Machine-learning estimates, not calculations

crystal & theory & remark & interfacial work of separation [J/m²] \\
\hline
orthorhombic dimolybdenum carbide (010) grown on tetragonal Nb$_{3}$Si$_{2}$(110) & estimated r2SCAN+rVV10 & - & 4.93 \\
cubic V$_{3}$Ge(110) grown on δ-NbN(100) & estimated r2SCAN+rVV10 & - & 4.27 \\
hexagonal magnesium(0001) grown on cubic TmAu(100) & estimated r2SCAN+rVV10 & - & 2.05 \\
Im-3m Li(100) on P42/mnm CoGa3(001) & estimated r2SCAN+rVV10 & - & 2.19 \\
hexagonal Zr$_{5}$Al$_{3}$C(10$\bar{1}$0) grown on tetragonal scandium vanadate (101) & estimated r2SCAN+rVV10 & this method failed a lab check: work of separation & 1.86 \\
rhenium(0001)/N-terminated ditantalum nitride (0001) stack & estimated r2SCAN+rVV10 & this method has passed no lab check, and failed one on pairs that react & 3.58 \\
tetragonal V$_{8}$N(100) grown on rock-salt PaAs(100) & estimated r2SCAN+rVV10 & - & 3.64 \\
orthorhombic ditungsten carbide (010) grown on hexagonal ruthenium(10$\bar{1}$1) & estimated r2SCAN+rVV10 & - & 5.55 \\
tetragonal zirconia(100) grown on Ruddlesden-Popper Ca$_{3}$Ti$_{2}$O$_{7}$(100) & estimated r2SCAN+rVV10 & - & 1.24 \\
fcc aluminum(100) grown on trigonal zirconium disulfide (0001) & estimated r2SCAN+rVV10 & this method failed a lab check: work of separation & 0.49 \\
cubic iridium(100) grown on monoclinic Pd$_{7}$Se$_{2}$(10$\bar{1}$) & estimated r2SCAN+rVV10 & - & 3.94 \\
Fm-3m Cu(100) on Pnma IrGe(001) & estimated r2SCAN+rVV10 & - & 2.78 \\
nickel monoaluminide (110)/calcium carbonate (10$\bar{1}$4) stack & estimated r2SCAN+rVV10 & this method failed a lab check: a work of adhesion's change between two substrates & 0.64 \\
chromium(110)/hafnium silicate (101) stack & estimated r2SCAN+rVV10 & this method failed a lab check: a work of adhesion's change between two substrates & 1.63 \\
orthorhombic chromium monoboride (010) grown on tetragonal silver indium selenide (110) & estimated r2SCAN+rVV10 & this method failed a lab check: work of separation & 2.22 \\
cubic SrMg(111) grown on rhombohedral chromium triiodide (0001) & estimated r2SCAN+rVV10 & this method failed a lab check: work of separation & 0.79 \\
tetragonal FeNi(001) grown on orthorhombic disilicon dinitride oxide (100) & estimated r2SCAN+rVV10 & this method failed a lab check: work of separation & 2.72 \\
titanium dioxide (101) [I4$_{1}$/amd] grown on β-NaN$_{3}$(11$\bar{2}$0) & estimated r2SCAN+rVV10 & - & 0.58 \\
bcc cesium(100) grown on D0a TaNi$_{3}$(010) & estimated r2SCAN+rVV10 & - & 1.37 \\
fcc silver(111) grown on orthorhombic hafnium monosilicide (001) & estimated r2SCAN+rVV10 & - & 2.28 \\
fcc copper(100) grown on orthorhombic Y$_{3}$Ge$_{4}$(001) & estimated r2SCAN+rVV10 & - & 2.26 \\
A15 Nb$_{3}$Au(100) grown on olivine-type calcium orthogermanate (100) & estimated r2SCAN+rVV10 & this method failed a lab check: work of separation & 1.55 \\
rhombohedral Bi$_{2}$Te$_{2}$Se(0001) grown on hexagonal CaAgAs(0001) & estimated r2SCAN+rVV10 & - & 0.57 \\
cubic TaIr$_{3}$(100) grown on pyrite-type palladium diarsenide (100) & estimated r2SCAN+rVV10 & - & 3.33 \\
cubic FeNi$_{3}$(110) grown on rhombohedral alumina(01$\bar{1}$2) & estimated r2SCAN+rVV10 & this method failed a lab check: work of separation & 1.71 \\
titanium disilicide (001) [Cmcm] grown on tetragonal tin(101) & estimated r2SCAN+rVV10 & - & 1.47 \\
magnesium(0001)/dititanium nitride (101) stack & estimated r2SCAN+rVV10 & this method has passed no lab check, and failed one on pairs that react & 2.07 \\
monoclinic bismuth diselenide (10$\bar{1}$) grown on orthorhombic K$_{2}$PtS$_{2}$(011) & estimated r2SCAN+rVV10 & - & 0.49 \\
I4/m Hf5Te4(100) on P2/c InNbO4(110) & estimated r2SCAN+rVV10 & this method failed a lab check: work of separation & 1.7 \\
tetragonal TiAlN$_{2}$(001) [rock salt (100)] grown on orthorhombic chromium monoboride (010) & estimated r2SCAN+rVV10 & - & 6.44 \\
I4/mmm Bi2O2Se(103) on R-3m NaScO2(0001) & estimated r2SCAN+rVV10 & - & 0.54 \\
tetragonal hafnium oxide (100) grown on antiperovskite Sr$_{3}$BiN(100) & estimated r2SCAN+rVV10 & - & 1.49 \\